orthorhombic CuMg4Sr (Pmma) was studied in ML-r2SCAN meta-GGA, where its R(450 nm) equals 75.2 %.

cubic Bi2Co3Te2 (Pm-3) was studied in ML-r2SCAN meta-GGA, where its universal anisotropy equals 0.103.

monoclinic Ca3Fe2Mg4 (C2/m) was studied in ML-r2SCAN meta-GGA, where its interband contribution to ε_2 at 2 eV equals 12.1.

Within ML-r2SCAN meta-GGA, Li6PrP3O12 (P3) is found to have a largest ω_LO among the polar modes of 1173 cm-1.